Values estimated by a neural network (not first-principles results)

Calculations on monoclinic PuCdCl$_5$ [P2$_1$/m] with ML-r2SCAN+U+rVV10 yield a predicted E$_g$ of 1.65 eV.